Surrogate-model predictions for known or invented materials (not first-principles results)

ML-DFT-r2SCAN predicts that CuMg3Sn2Te8 (space group Imm2) has a log moment slope with log volume of 0.86.

ML-DFT-r2SCAN predicts that TiZrCr4 (space group I-4m2) has a log moment slope with log volume of 3.44.

ML-DFT-r2SCAN predicts that CuCo2GeIn8S16 (space group R3m) has a log moment slope with log volume of 0.26.

ML-DFT-r2SCAN predicts that ZrRu6Sn6 (space group P6/mmm) has a log moment slope with log volume of 4.14.

ML-DFT-r2SCAN predicts that La8InAgIr (space group Amm2) has a log moment slope with log volume of 4.10.

ML-DFT-r2SCAN gives NiIr3 (space group Pm-3m) a log moment slope with log volume of 4.82.

ML-DFT-r2SCAN gives La2GeIr4As3 (space group P-4m2) a log moment slope with log volume of 3.14.

ML-DFT-r2SCAN predicts that Mn3Bi (space group P4/mmm) has a log moment slope with log volume of 0.59.

ML-DFT-r2SCAN gives Ni6B2P (space group P63/mmc) a log moment slope with log volume of 5.12.

ML-r2SCAN+U gives Mn5SnO2F10 (space group P42/mnm) a log moment slope with log volume of 0.04.

ML-r2SCAN+rVV10 predicts that Fe6PdPb2Se6 (space group P63/mmc) has a log moment slope with log volume of 0.48.

ML-DFT-r2SCAN predicts that CrSnSF2 (space group P4/mmm) has a log moment slope with log volume of 0.18.

ML-DFT-r2SCAN predicts that Sc2YMn (space group P4/mmm) has a log moment slope with log volume of 0.57.

ML-DFT-r2SCAN gives Ni4Si3 (space group Pmc21) a log moment slope with log volume of 2.57.

ML-r2SCAN+rVV10 gives Sc6TiMn2CoP10 (space group P63/mmc) a log moment slope with log volume of 1.34.

ML-DFT-r2SCAN predicts that LiMg6Mo2C6N2 (space group R3) has a log moment slope with log volume of 1.33.

ML-r2SCAN+U gives CaGdCoWO6 (space group P21) a log moment slope with log volume of 0.07.

ML-r2SCAN+rVV10 gives Li4LaCu3F12 (space group Im-3) a log moment slope with log volume of 0.04.

ML-DFT-r2SCAN gives FeC2As4H2 (space group Pnnm) a log moment slope with log volume of 1.20.

ML-DFT-r2SCAN gives Ag2V2AsO6 (space group C2/m) a log moment slope with log volume of 0.21.

ML-r2SCAN+U gives Cr2Ga2Mo3WO16 (space group R3m) a log moment slope with log volume of 0.29.

ML-DFT-r2SCAN gives Co28Cu9Si27 (space group Fm-3) a log moment slope with log volume of 3.99.

ML-DFT-r2SCAN predicts that Ir2Pt3Mg (space group P63/mmc) has a log moment slope with log volume of 6.20.

ML-r2SCAN+U gives Cs3Mn2Fe4SiO10 (space group Cm) a log moment slope with log volume of 0.09.